Surrogate-model predictions

formula  theory  remark  separation work [J/m^2]
P-3m1 Ti2O(10-10) on P-31m Ta2N(10-10)  surrogate r²SCAN+rVV10  -  4.6
Pnma CoB(001) on P63/mmc Hf(10-10)  surrogate r²SCAN+rVV10  -  6.49
Sr<sub>4</sub>P<sub>2</sub>O(001) covered by Ac(111)  surrogate r²SCAN+rVV10  this method failed a lab check: work of separation  0.8
I4/mcm Ta2B(001) on Fm-3m VN(100)  surrogate r²SCAN+rVV10  -  4.14